Machine-learning estimates, not calculations

With estimated HSE06, we obtain for the phosphorus–silver complex (PHf–AgHf) in tetragonal HfSiO4 (I4_1/amd) (remark: shallow levels aren't counted) a (1+/0) CTL above the VBM of 0.48 eV.
Calculations on the boron–boron complex (BGa–BGa) in alpha-GaN with estimated HSE06 yield a binding energy of the complex for E_F at the CBM (positive = bound) of -0.05 eV.
With ML-predicted HSE06, we obtain for the niobium–sodium complex (NbGe–NaGe) in α-quartz GeO2 (P3_121) (remark: shallow levels aren't counted) a (0/1-) CTL above the VBM of 2.46 eV.
Calculations on the magnesium–lutetium complex (MgHf–LuHf) in ferroelectric orthorhombic HfO2 with surrogate HSE06 yield a binding energy of the complex for neutral pair from neutral constituents (positive = bound) of 1.04 eV.
With surrogate HSE06, we obtain for the palladium–aluminum complex (PdSi–AlSi) in Si-I (remark: shallow levels aren't counted) a (0/1-) CTL below the CBM of 0.45 eV.
Calculations on the zinc–beryllium complex (ZnC–BeSi) in 3C-SiC (F-43m) with ML-estimated HSE06 (remark: shallow levels aren't counted) yield a (1+/0) CTL above the VBM of 0.49 eV.
Calculations on Ca on Zr's site next to W on Zr's site in monoclinic ZrO2 (P21/c) with estimated HSE06 (remark: shallow levels aren't counted) yield a (1-/2-) CTL above the VBM of 3.97 eV.
Calculations on In on Ga's site next to Nb on Ga's site in β-Ga2O3 (C2/m) with surrogate HSE06 (remark: shallow levels aren't counted) yield a (2+/1+) CTL above the VBM of 2.79 eV.
Calculations on the silicon–phosphorus complex (SiAl–PAl) in alpha-Al2O3 with estimated HSE06 yield a binding energy of the complex for P_{Al}²⁻ + Si_{Al}¹⁺ → (P_{Al}–Si_{Al})¹⁻ (positive = bound) of 1.28 eV.
With ML-estimated HSE06, we obtain for the vacancy–oxygen complex (VLa–OAl) in rhombohedral LaAlO3 (R-3c) a binding energy of the complex for E_F at the VBM (positive = bound) of 0.54 eV.
Calculations on the titanium–lanthanum complex (TiSi–LaSi) in β-Si3N4 with ML-predicted HSE06 yield a binding energy of the complex for La_{Si}¹⁺ + Ti_{Si}⁰ → (La_{Si}–Ti_{Si})¹⁺ (positive = bound) of 0.54 eV.
With ML-predicted HSE06, we obtain for Mo migration by the interstitial mechanism in InP (F-43m) (zinc-blende, charge +1) a migration barrier of 1.11 eV.
Calculations on As on O's site next to Hf on Si's site in α-quartz SiO2 (P3221) with ML-predicted HSE06 yield a binding energy of the complex for E_F at the CBM (positive = bound) of 0.41 eV.
With ML-HSE06, we obtain for the beryllium–germanium complex (Be_{i}–Ge_{Ga}) in cubic GaAs a binding energy of the complex for Ge_{Ga}¹⁺ + Be_{i}²⁺ → (Ge_{Ga}–Be_{i})³⁺ (positive = bound) of -0.75 eV.
Calculations on In on Be's site next to interstitial H in wurtzite BeO (P63mc) with surrogate HSE06 yield a binding energy of the complex for In_{Be}¹⁻ + H_{i}¹⁻ → (In_{Be}–H_{i})²⁻ (positive = bound) of 0.21 eV.
Calculations on the zirconium–carbon complex (ZrY–CO) in C-type Y2O3 with surrogate HSE06 (remark: shallow levels aren't counted) yield a (1+/0) CTL above the VBM of 3.03 eV.
With surrogate HSE06, we obtain for the zirconium–selenium complex (ZrAl–SeN) in wurtzite AlN (P6_3mc) (remark: shallow levels aren't counted) a (2+/1+) CTL above the VBM of 3.56 eV.
With surrogate r2SCAN, we obtain for nitrogen-vacancy-assisted migration of nitrogen-site gold in rock-salt titanium nitride (Fm-3m) a migration barrier of 3.72 eV.
With surrogate HSE06, we obtain for the lithium–carbon complex (Li_{i}–C_{i}) in zinc-blende Si0.5Ge0.5 (compositionally ordered alloy) a binding energy of the complex for C_{i}¹⁻ + Li_{i}¹⁺ → (C_{i}–Li_{i})⁰ (positive = bound) of 0.97 eV.
Calculations on Fe migration by the vacancy mechanism in YOF (R-3m) (rhombohedral, on Y's site, paired with a vacancy of Y, charge -2) with estimated r2SCAN yield a migration barrier of 3.02 eV.
Calculations on As on In's site next to interstitial C in bixbyite In2O3 (Ia-3) with estimated HSE06 (remark: shallow levels aren't counted) yield a (4+/2+) CTL above the VBM of 1.51 eV.